Machine-learning estimates, not calculations

ML-r2SCAN+rVV10 predicts that P63/mmc AuSn(0001) on an I4/mmm Y2BiO2(103) substrate has a work of separation (WoS) of 1.28 J/m^2.

ML-r2SCAN+rVV10 predicts that P63/mcm Hf5Ge3(10-10) on a Pbcn calcium metaniobate (100) substrate (remark: this method failed a lab check: work of separation) has a work of separation (WoS) of 0.79 J/m^2.